Machine-learning estimates, not calculations

* quartz-type GeO2, La_Ge-H_i pair: ML-predicted HSE06 binding energy (positive if they attract) (between neutral defects) 4.97 eV
* diamond-cubic Ge, first-neighbour pair formed by a single Co interstitial and interstitial O: ML-HSE06 binding energy (positive if they attract) (Co_i(+1) + O_i(0) → Co_i–O_i(+1)) 0.35 eV